ML-r2SCAN gives a dilute Ti solute in W (space group #223) a heat of solution from its element of -0.39 eV.